Surrogate-model predictions

{"formula": "Zn(0001)/RuB2(210) (ruthenium diboride structure) stack", "xc": "ML-predicted r2SCAN+rVV10", "remark": "this method has passed no lab check, and failed one on pairs that react", "work of separation [J/m²]": 2.3}
{"formula": "cubic MnS(100)/tetragonal CuAlS2(101) stack", "xc": "ML-predicted r2SCAN+rVV10", "work of separation [J/m²]": 0.6}
{"formula": "monoclinic NbTe2(10-1)/cubic Nb3Al2C(100) stack", "xc": "ML-predicted r2SCAN+rVV10", "work of separation [J/m²]": 1.7}
{"formula": "WC-type MoP(10-11)/cubic CoGa(110) stack", "xc": "ML-predicted r2SCAN+rVV10", "work of separation [J/m²]": 3.3}
{"formula": "orthorhombic SrSn(111)/hexagonal Hf5Ge3(10-10) stack", "xc": "ML-predicted r2SCAN+rVV10", "work of separation [J/m²]": 2.1}
{"formula": "Pm-3m TiTc(100) on R-3c AlF3(01-12)", "xc": "ML-predicted r2SCAN+rVV10", "remark": "this method failed a lab check: work of separation", "work of separation [J/m²]": 0.7}
{"formula": "Pm-3m ScPt3(110) on I-42d ZnSnAs2(110)", "xc": "ML-predicted r2SCAN+rVV10", "remark": "this method failed a lab check: work of separation", "work of separation [J/m²]": 3.1}
{"formula": "trigonal SrZn2P2(0001)/trigonal MgBe2N2(0001) stack", "xc": "ML-predicted r2SCAN+rVV10", "work of separation [J/m²]": 0.6}
{"formula": "rhombohedral Pt3Te4(0001)/α2-Ti3Al(10-10) stack", "xc": "ML-predicted r2SCAN+rVV10", "work of separation [J/m²]": 2.2}
{"formula": "orthorhombic AuSn4(010)/cubic MgAg(100) stack", "xc": "ML-predicted r2SCAN+rVV10", "work of separation [J/m²]": 1.5}
{"formula": "tetragonal Pd4S(110)/trigonal MgI2(0001) stack", "xc": "ML-predicted r2SCAN+rVV10", "remark": "this method failed a lab check: work of separation", "work of separation [J/m²]": 0.6}
{"formula": "bcc W(111)/rhombohedral RbLuS2(10-14) stack", "xc": "ML-predicted r2SCAN+rVV10", "remark": "this method failed a lab check: work of separation", "work of separation [J/m²]": 1.4}
{"formula": "hexagonal CuScO2(11-22)/antifluorite Na2O(110) stack", "xc": "ML-predicted r2SCAN+rVV10", "work of separation [J/m²]": 1.6}
{"formula": "tetragonal Ta2Si(112)/L10 NbIr(101) stack", "xc": "ML-predicted r2SCAN+rVV10", "work of separation [J/m²]": 4.7}
{"formula": "orthorhombic ZrSi(010)/scheelite-type SrZnF4(001) stack", "xc": "ML-predicted r2SCAN+rVV10", "remark": "this method failed a lab check: work of separation", "work of separation [J/m²]": 1.1}
{"formula": "Pnma Cs2S(100) on Pnma MoO3(100)", "xc": "ML-predicted r2SCAN+rVV10", "work of separation [J/m²]": 0.7}